Estimates, from a fitted model

fwiw the ML-estimated Debye characteristic temperature of I-42d BeSnAs2 is 350 K
fwiw the ML-estimated Debye characteristic temperature of the ytterbium palladium carbide Yb4Pd2C5 is 330 K
fwiw the ML-estimated Debye characteristic temperature of Na6CoSe4 is 250 K
fwiw the ML-estimated Debye characteristic temperature of the lanthanum tin phosphide LaSnP is 280 K
fwiw the ML-estimated Debye characteristic temperature of Ba0.92Ni4Sn3.1Sb8.9 is 260 K